Surrogate-model predictions

Task: estimate the ML-estimated r2SCAN+rVV10 result for ditungsten carbide (010) [Pbcn]/copper gallium diselenide (101) [I-42d] (remark: this method failed a lab check: work of separation).
Answer: W_sep 2.41 J/m²

Q: What does ML-estimated r2SCAN+rVV10 give for P4/mbm Hf3Ge2(110) on P-6m2 LiPd(0001)?
A: The W_sep is 3.86 J/m².

Task: estimate the ML-estimated r2SCAN+rVV10 result for Fm-3m Pd(100) on Pbam Ru5Si3(110).
Answer: W_sep 4.26 J/m²

Task: estimate the ML-estimated r2SCAN+rVV10 result for zirconium carbide (100) [Fm-3m]/CuAu₃(110) [Pm-3m].
Answer: W_sep 2.47 J/m²

Task: estimate the ML-estimated r2SCAN+rVV10 result for MgSe₂(100) [Pa-3]/indium antimonide (100) [F-43m].
Answer: W_sep 0.69 J/m²

Q: What does ML-estimated r2SCAN+rVV10 give for HfSiS(001) [P4/nmm]/SrTl(110) [Pm-3m]?
A: The W_sep is 0.84 J/m².

Task: estimate the ML-estimated r2SCAN+rVV10 result for Cmcm ZrGe2(001) on I4/mmm Gd2BiO2(103).
Answer: W_sep 1.39 J/m²

Task: estimate the ML-estimated r2SCAN+rVV10 result for Fm-3m MgO(100) on P312 SrGeTeO6(11-20).
Answer: W_sep 0.74 J/m²

Q: What does ML-estimated r2SCAN+rVV10 give for magnesium fluoride (101) [P4₂/mnm]/NbBO₄(110) [I4₁/amd]?
A: The W_sep is 1.45 J/m².

Task: estimate the ML-estimated r2SCAN+rVV10 result for Ta(110) on O-ended PtCoO2(01−11) (delafossite structure) (remark: this method has passed no lab check, and failed one on pairs that react).
Answer: W_sep 4.49 J/m²

Q: What does ML-estimated r2SCAN+rVV10 give for CrB-type yttrium monosilicide (111) with a calcium(111) overlayer (remark: this method has passed no lab check, and failed one on pairs that react)?
A: The W_sep is 1.44 J/m².

Q: What does ML-estimated r2SCAN+rVV10 give for YGa₂(0001) [P6/mmm]/Gd₂BiO₂(101) [I4/mmm]?
A: The W_sep is 2.28 J/m².

Q: What does ML-estimated r2SCAN+rVV10 give for copper(111) [Fm-3m]/tungsten monoboride (001) [I4₁/amd]?
A: The W_sep is 3.96 J/m².

Q: What does ML-estimated r2SCAN+rVV10 give for Zr₃Ge(100) [P4₂/n]/MnPd(001) [P4/mmm]?
A: The W_sep is 3.38 J/m².

Task: estimate the ML-estimated r2SCAN+rVV10 result for scandium niobate (110) [P2/c]/Sr₂SnS₄(010) [Ama2].
Answer: W_sep 0.81 J/m²

Q: What does ML-estimated r2SCAN+rVV10 give for Mo₃B₂(110) [P4/mbm]/molybdenum phosphide (10-11) [P-6m2]?
A: The W_sep is 5.31 J/m².